crystal  space group  case  theory  frequency below which heat is carried (50%) [cm-1]
BaSrMgSbP  Cmc21  at 300 K  ML-r2SCAN+rVV10  39.8